Formula	Symmetry	Case	Method	Remark	Result
orthorhombic BaSnSb2	Pnma	(100) slab	ML-r2SCAN+rVV10	-	specific surface energy 0.49 J/m^2
Tl(10-10)–monolayer MoSSe (Se side down) interface	-	-	ML-r2SCAN+rVV10 with HSE06 band edges	this method failed a lab check	electron Schottky barrier 0.49 eV